## Hf2ONI2 (space group R3m)
ML-r²SCAN results
incompressibility: 37.9 GPa